Surrogate-model predictions

With estimated hybrid DFT (HSE06), we obtain for the Y–Li complex (Y_Hf–Li_i) in monoclinic HfO2 (remark: shallow levels aren't counted) a transition level above valence band (+1/0) of 0.28 eV.